| formula | functional | remark | work of separation [J m-2] |
|---|---|---|---|
| matlockite-type PbBrF (001)/monoclinic ScNbO$_4$ (110) stack | ML-r2SCAN+rVV10 | this method failed a lab check | 0.37 |
| Ia-3 Gd2O3(110) on P212121 Ag2SiO3(001) | ML-r2SCAN+rVV10 | this method failed a lab check | 1.75 |
| cubic FeRh (100)/cubic Th$_3$P$_4$ (100) stack | ML-r2SCAN+rVV10 | this method failed a lab check | 3.15 |
| P63/mmc WS2(0001) on P63/mmc Hf(0001), fit 2 | ML-r2SCAN+rVV10 | this method failed a lab check | 1.97 |